Machine-learning estimates, not calculations

At the estimated r2SCAN+rVV10 level, a film of cubic La(110) on cubic TiC(100) shows a separation work of 2.2 J m⁻².